| Compound | Space group | Case | Theory | Remark | Result |
|---|---|---|---|---|---|
| amorphous Si56La33Zr11 oxide | - | - | ML-r²SCAN+rVV10 | a learned potential made the glass | formation energy -3.3 eV/atom |
| hexagonal WSeS | P-6m2 | F_Se defect | ML-HSE | further charges may be stable | transition level above valence band (+1/0) 0.9 eV |
| trigonal KCu3O2 | P-3m1 | - | ML-r²SCAN+rVV10 | - | shear modulus 12 GPa |
| Mo(111)–Bi2Te3 monolayer interface | - | - | ML-r²SCAN+rVV10 | - | unrelaxed work of separation 2.9 J/m² |
| rhombohedral Ag2MgGeS4 | R-3m | (01-18) facet | ML-r²SCAN+rVV10 | - | work function 5.5 eV |
| Y0.5Bi0.5Al0.25In0.75O3/Ba0.5Pb0.5TiO3 heterostructure, (001) orientation, at the in-plane lattice constant of SrTiO3 | - | - | an ML model of a dielectric-dependent hybrid + spin-orbit coupling | this method failed a lab check | electron barrier from the first layer into the second -1.6 eV |
| orthorhombic BaPdS2(110) covered by orthorhombic Co2Si(101) | - | - | ML-r²SCAN+rVV10 with HSE06 band edges | this method failed a lab check | electron barrier 0.0 eV |
| hexagonal PdFe3 | P63/mmc | Fe–Pd exchange defect, charge: 0 | ML-r²SCAN | - | energy to exchange two nearby atoms 0.2 eV |
| Si0.125Ge0.875/ZnS0.125Se0.5Te0.375 heterostructure, (001) orientation, at the in-plane lattice constant of Si | - | - | ML-HSE06 + spin-orbit coupling | this method failed a lab check | electron barrier from the first layer into the second 0.1 eV |
| orthorhombic MgPt3Co2 | Imma | V_Mg[0] defect, Mg-rich | ML-r²SCAN | - | defect formation energy 2.8 eV |
| rhombohedral Ba8Pt3P | R-3m | (10-11) facet | ML-r²SCAN | - | surface energy 0.3 J/m2 |
| amorphous In63Sb37 oxide | - | - | ML-r²SCAN+rVV10 | a learned potential made the glass | Young's modulus 105 GPa |
| YB53 | F-43m | - | ML-HSE | - | energy of formation -0.1 eV/atom |
| orthorhombic La3V3Au | Cmcm | - | ML-r²SCAN | - | energy of formation -0.1 eV/atom |
| Im-3m W(110) on Fm-3m LaP(100) | - | - | ML-r²SCAN+rVV10 | this method failed a lab check | work of separation 2.6 J/m² |
| amorphous Si62Ta23Sr15 oxynitride with 32% N | - | - | ML-r²SCAN | a learned potential made the glass | estimated gap with tail states 2.7 eV |